Estimates for ideal, clean interfaces

compound	theory	remark	work of separation [J/m²]
Pm-3m SrTl(110) on C2/m AlNbO4(001)	estimated r2SCAN+rVV10	this method failed a lab check: work of separation	0.76
NaF(100) (Fm3̄m) covered by BaSnF₆(011̄2) (R3̄)	estimated r2SCAN+rVV10	-	0.33
LaMg₂(100) (Fd3̄m) covered by YH₂(111) (Fm3̄m)	estimated r2SCAN+rVV10	-	1.26
P63/mmc Ru(0001) on Fm-3m NdS(100)	estimated r2SCAN+rVV10	-	2.46
Pt(100) (Fm3̄m) covered by InTe(110) (Fm3̄m)	estimated r2SCAN+rVV10	-	2.52
Os(0001)/B-terminated TaB₂(0001)	estimated r2SCAN+rVV10	this method has passed no lab check, and failed one on pairs that react	4.31
PrH₂(110) (Fm3̄m) covered by LaCu₂(101̄0) (P6/mmm)	estimated r2SCAN+rVV10	-	1.79
RuAl(110) on NiGe(210) (MnP structure)	estimated r2SCAN+rVV10	this method has passed no lab check, and failed one on pairs that react	3.2
F-43m BeSe(110) on I41/amd HfSiO4(101)	estimated r2SCAN+rVV10	-	1.03
InGaAs₂(112) (P4̄m2) [zincblende (110)] covered by Mo(110) (Im3̄m)	estimated r2SCAN+rVV10	this method failed a lab check: work of separation	2.45
SrCN₂(011̄2) (R3̄m) covered by CoGe(001) (C2/m)	estimated r2SCAN+rVV10	this method failed a lab check: work of separation	1.22
C(110) (Fd3̄m) covered by CrSi₂(101̄0) (P6₂22)	estimated r2SCAN+rVV10	-	4.54